{"formula": "triclinic Na14LaTcTi4O20", "sg": "P-1", "xc": "ML-GW (G0W0@HSE06)", "estimated band gap [eV]": 3.69}
{"formula": "La0.5Y0.5Al0.75Sc0.25O3/K0.5Ag0.5TaO3 heterojunction, coherently strained to (001)-oriented BaHf0.75Sn0.25O3", "xc": "an ML model of a dielectric-dependent hybrid+SOC", "remark": "this method failed a lab check", "electron barrier from the first layer into the second [eV]": -2.41}
{"formula": "Sb (0001) bonded to Nb-terminated 211 MAX-structured Nb2AlC (0001)", "xc": "ML-r2SCAN+rVV10", "remark": "this method failed a lab check", "work of separation [J/m²]": 2.14}
{"formula": "PtSi (100)/α-W (110) interface", "xc": "ML-r2SCAN+rVV10", "remark": "this method failed a lab check", "work of separation [J/m²]": 4.34}
{"formula": "orthorhombic strontium copper oxide (Sr2CuO3)", "sg": "Immm", "case": "(001) slab", "xc": "ML-r²SCAN", "ionization energy [eV]": 2.71}
{"formula": "Mg3ZrSc8N5", "sg": "P6mm", "xc": "ML-r²SCAN", "phonon-limited resistivity at 300 K [μΩ cm]": 35.5}
{"formula": "Zr0.6La0.4O1.54N0.17 on a Si3Ge substrate", "xc": "ML-r2SCAN with hybrid band edges", "remark": "a learned potential made the glass; this method failed a lab check", "electron barrier [eV]": 1.61}
{"formula": "Zn3W/ZrO2, with 7 interfacial O atoms per nm²", "xc": "ML-r²SCAN", "remark": "a learned potential made the glass", "unrelaxed work of separation [J/m²]": 2.82}
{"formula": "rhombohedral ordered Ga0.5Al0.5As", "sg": "R3m", "case": "antisite arsenic on the gallium sublattice (As_Ga)", "xc": "ML-r2SCAN+rVV10 with HSE06 band edges", "remark": "further charges may be stable", "transition level above valence band (+1/0) [eV]": 0.91}
{"formula": "orthorhombic Mg2GeO4", "sg": "Imma", "case": "interstitial lithium atom (Li_i), at the chemical potential limit most favorable to the defect", "xc": "ML-r2SCAN with HSE06 band edges", "remark": "further charges may be stable", "formation energy with Fermi level in mid gap [eV]": 0.49}
{"formula": "amorphous Sb72Ti28 oxynitride with 38% N", "xc": "ML-HSE06", "remark": "a learned potential made the glass", "estimated gap with tail states [eV]": 2.52}
{"formula": "AlP (111)A/K2Se (110) interface, lattice match 4", "xc": "ML-r2SCAN+rVV10 with HSE06 band edges", "valence offset (film less substrate) [eV]": 0.81}
{"formula": "CaZn2As2 (0001)/WSe2 (0001) interface", "xc": "ML-r2SCAN+rVV10 with HSE06 band edges", "valence offset (film less substrate) [eV]": 0.82}
{"formula": "orthorhombic MgAl2GeN4", "sg": "Pmn2_1", "xc": "ML-r2SCAN+rVV10", "mean electron effective mass [m_e]": 0.30}
{"formula": "ScSb (100)/HoTl (111) interface, lattice match 3", "xc": "ML-r2SCAN+rVV10", "remark": "this method failed a lab check", "work of separation [J/m²]": 1.45}
{"formula": "rhombohedral CdGaSbSe", "sg": "R3m", "case": "carriers: holes", "xc": "ML-HSE06 with spin-orbit coupling where it matters, averaged at 300 K, over all directions", "mean hole mass in HSE06 [mₑ]": 0.278}
{"formula": "monoclinic rubidium sodium thorium fluoride (RbNa3Th4F20)", "sg": "P2_1/c", "case": "antisite rubidium on the thorium sublattice (Rb_Th)", "xc": "ML-HSE06", "remark": "further charges may be stable", "transition level above valence band (0/-1) [eV]": 1.77}
{"formula": "BaSnO3/BaHf0.75Ti0.25O3 on SrTiO3(001)", "xc": "an ML model of a dielectric-dependent hybrid+SOC", "remark": "this method failed a lab check", "electron barrier from the first layer into the second [eV]": 1.23}
{"formula": "BeTe (001)/Mg2Cu interface", "xc": "ML-r²SCAN", "interface energy [J/m²]": -0.01}
{"formula": "bilayer CdC4N2H4Cl2", "xc": "ML-r2SCAN+rVV10", "remark": "this method failed a lab check", "work of separation [J/m²]": 0.323}
{"formula": "orthorhombic rubidium copper scandium fluoride (RbCuScF6)", "sg": "Pnma", "xc": "ML-HSE06", "estimated band gap [eV]": 4.79}
{"formula": "monoclinic Li3Ga3SiTe4Se4", "sg": "P2", "xc": "ML-r2SCAN+rVV10", "estimated band gap [eV]": 2.04}
{"formula": "Ru3La/SiO2", "xc": "ML-r²SCAN", "remark": "a learned potential made the glass", "unrelaxed work of separation [J/m²]": 1.60}
{"formula": "F-43m BP(110) on Cmc21 Ag2GeS3(110), fit 2", "xc": "ML-r2SCAN+rVV10 with HSE06 band edges", "valence offset (film less substrate) [eV]": 0.34}
{"formula": "Sb", "sg": "R-3m", "case": "dilute Ga solute", "xc": "ML-r2SCAN+rVV10", "heat of solution from its element [eV]": 0.24}
{"formula": "SrSn0.75Ti0.25O3/PbZr0.5Sn0.5O3 heterojunction, coherently strained to (001)-oriented KTaO3", "xc": "an ML model of a dielectric-dependent hybrid+SOC", "remark": "this method failed a lab check", "electron barrier from the first layer into the second [eV]": -1.02}
{"formula": "glassy Sn0.52Mg0.23Zr0.16In0.09O1.72", "xc": "ML-r2SCAN+rVV10", "remark": "a learned potential made the glass", "Young's modulus [GPa]": 128}
{"formula": "Sr0.5Pb0.5Zr0.5Sn0.5O3/SrSn0.75Ti0.25O3 heterojunction, coherently strained to (001)-oriented KTa0.25Nb0.75O3", "xc": "an ML model of a dielectric-dependent hybrid+SOC", "remark": "this method failed a lab check", "hole barrier from the first layer into the second [eV]": 1.05}
{"formula": "K2LiYBr6", "sg": "Fm-3m", "xc": "ML-r2SCAN+rVV10", "hole mass [m_e]": 1.40}
{"formula": "β-Al0.75In0.25GaO3/β-(Al0.75Ga0.25)2O3 heterojunction, coherently strained to (001)-oriented β-Ga2O3", "xc": "an ML model of a dielectric-dependent hybrid+SOC", "remark": "this method failed a lab check", "electron barrier from the first layer into the second [eV]": 0.82}
{"formula": "orthorhombic rubidium barium yttrium telluride (RbBa2YTe4)", "sg": "Cmmm", "xc": "ML-r2SCAN and r2SCAN+rVV10", "electronic permittivity": 5.59}
{"formula": "monoclinic iron aluminum boride (Fe15AlB32)", "sg": "Cm", "case": "(001) slab", "xc": "ML-RPBE", "adsorption energy of H by RPBE [eV]": -0.37}